Nb3Cr/a-HfO2 interface / ML-DFT-r2SCAN (remark: a learned potential made the glass) / unrelaxed work of separation: 3.1 J/m²
AgAuS4Zn2 [C2/m, no. 12], temperature: 300 / ML-DFT-r2SCAN / mean lattice thermal conductivity with one isotope of each element at 300 K by the Boltzmann equation in r2SCAN: 4 W/(m K)
Ba2CuS3 [Immm], (112) surface / ML-r2SCAN+rVV10 / work function: 4.1 eV
Hf2Sn [I4/mcm, no. 140], (111) facet / ML-DFT-r2SCAN / work function: 4.0 eV